Predictions of a model fitted to DFT for possibly hypothetical materials (not calculations).

Task: estimate the ML-r2SCAN result for scandium arsenide(20-23) in P63/mmc.
Answer: work function 3.84 eV

Task: estimate the ML-r2SCAN result for Li5Mg5Pt2Rh2(010) in Cm.
Answer: work function 3.54 eV